crystal	symmetry	theory	plasma frequency [eV]
rhombohedral AlPd6	R-3m	ML-DFT (r2SCAN)	5.0